Machine-learning estimates, not calculations

orthorhombic MoP₂(010) grown on tetragonal Fe₂B(101)
functional: estimated r²SCAN+rVV10
work of separation: 3.03 J/m²

C2/m Nb2Se(100) on Pmmn Cu3Al(100)
functional: estimated r²SCAN+rVV10
work of separation: 2.16 J/m²

CrB-type TaB(001) grown on hexagonal Co(0001)
functional: estimated r²SCAN+rVV10
work of separation: 4.3 J/m²

trigonal SrMg₂Sb₂(101̄1) grown on tetragonal RbAgO(110)
functional: estimated r²SCAN+rVV10
work of separation: 0.61 J/m²

tetragonal SrWO₄(101) grown on orthorhombic PdF₄(110)
functional: estimated r²SCAN+rVV10
work of separation: 0.71 J/m²

β-Co(110) grown on cubic ScSb(100)
functional: estimated r²SCAN+rVV10
work of separation: 2.22 J/m²

orthorhombic Ni₃B(010) grown on rhombohedral Ba₃As₂O₈(0001)
functional: estimated r²SCAN+rVV10
remark: this method failed a lab check: work of separation
work of separation: 0.96 J/m²

full-Heusler Co₂MnGe(111) grown on hexagonal WB₂(0001)
functional: estimated r²SCAN+rVV10
work of separation: 5.2 J/m²

Fm-3m YB12(111) on Cmcm TlI(010)
functional: estimated r²SCAN+rVV10
remark: this method failed a lab check: work of separation
work of separation: 0.5 J/m²

rhombohedral NaHF₂(011̄2) grown on triclinic HfZrO₄(101) [baddeleyite (-101)]
functional: estimated r²SCAN+rVV10
work of separation: 1.24 J/m²

film of CuPd(110) on CoSi(001)
functional: estimated r²SCAN+rVV10
remark: this method has passed no lab check, and failed one on pairs that react
work of separation: 3.63 J/m²

P-6m2 WC(10-10) on Fd-3m SrPd2(111)
functional: estimated r²SCAN+rVV10
work of separation: 2.79 J/m²

hexagonal Cr₂AlC(101̄0) grown on tetragonal ZnSnP₂(101)
functional: estimated r²SCAN+rVV10
remark: this method failed a lab check: work of separation
work of separation: 1.58 J/m²

cubic SrMg(111) grown on hexagonal SrAg₅(112̄1)
functional: estimated r²SCAN+rVV10
work of separation: 1.57 J/m²

cubic TiN(100) grown on CsCl-type ErMg(100)
functional: estimated r²SCAN+rVV10
work of separation: 2.03 J/m²

P21/m Nb2Se3(10-1) on Fm-3m Rh(111)
functional: estimated r²SCAN+rVV10
work of separation: 1.81 J/m²

film of Nb(110) on LaPO₄(010)
functional: estimated r²SCAN+rVV10
remark: this method failed a lab check: a work of adhesion's change between two substrates
work of separation: 0.93 J/m²

R-3m PdCoO2(0001) on R-3c GaF3(10-14)
functional: estimated r²SCAN+rVV10
remark: this method failed a lab check: work of separation
work of separation: 1.58 J/m²

P4/mcc NbTe4(100) on P212121 Ag2SiO3(001)
functional: estimated r²SCAN+rVV10
remark: this method failed a lab check: work of separation
work of separation: 0.99 J/m²

rhombohedral Ti₂O₃(011̄2) grown on cubic LaZn(100)
functional: estimated r²SCAN+rVV10
work of separation: 2.15 J/m²

B1 LaBi(100) grown on A15 W(100)
functional: estimated r²SCAN+rVV10
work of separation: 2.36 J/m²

cubic ScPt₃(110) grown on cubic CoSi(110)
functional: estimated r²SCAN+rVV10
work of separation: 3.98 J/m²

trigonal Si₃N₄(101̄0) grown on B2 TlCl(110)
functional: estimated r²SCAN+rVV10
work of separation: 1.6 J/m²

palmierite-type Ba₃P₂O₈(0001) grown on rhombohedral RhF₃(011̄2)
functional: estimated r²SCAN+rVV10
work of separation: 0.61 J/m²

trigonal Sc₂C(0001) grown on tetragonal Ba₃In₂O₆(001)
functional: estimated r²SCAN+rVV10
remark: this method failed a lab check: work of separation
work of separation: 3.12 J/m²

cubic La(100) grown on hexagonal Mg(0001)
functional: estimated r²SCAN+rVV10
work of separation: 1.44 J/m²

tetragonal TiAl(110) grown on hexagonal Sc₅Ge₃(0001)
functional: estimated r²SCAN+rVV10
work of separation: 2.34 J/m²

film of CuPd(110) on HfSi₂(101)
functional: estimated r²SCAN+rVV10
remark: this method has passed no lab check, and failed one on pairs that react
work of separation: 3.45 J/m²

P4/mbm Ta3B2(100) on I-42d AgInSe2(101)
functional: estimated r²SCAN+rVV10
remark: this method failed a lab check: work of separation
work of separation: 2.52 J/m²

hexagonal C(0001) grown on rhombohedral LiRhO₂(101̄4)
functional: estimated r²SCAN+rVV10
remark: this method failed a lab check: work of separation
work of separation: 0.64 J/m²

orthorhombic AlGaN₂(010) [wurtzite (10-10)] grown on orthorhombic CaSO₄(001)
functional: estimated r²SCAN+rVV10
work of separation: 0.55 J/m²

film of Cu(001) on Sc-terminated ScB₂(112̄1)
functional: estimated r²SCAN+rVV10
remark: this method has passed no lab check, and failed one on pairs that react
work of separation: 2.98 J/m²